| Crystal | Method | ρ [g/cm3] |
|---|---|---|
| melt-quenched amorphous Ge19As26S55 (at.%) | an ML model of a learned potential | 3.0 |
| melt-quenched amorphous As34Sb10Te56 (at.%) | an ML model of a learned potential | 5.6 |
| melt-quenched amorphous Ga4Ge16As9Te11Se60 (at.%) | an ML model of a learned potential | 4.3 |
| melt-quenched amorphous Ga0.59Sr0.29Ti0.12O1.29N0.08 | an ML model of a learned potential | 4.3 |